Estimated by a model fitted to DFT

Pt2Si(112) deposited on Co2AlSi2(0001)
functional: estimated r2SCAN+rVV10
work of interfacial separation: 2.84 J m⁻²

Na(111) deposited on Cr2AlC(0001)
functional: estimated r2SCAN+rVV10
work of interfacial separation: 1.28 J m⁻²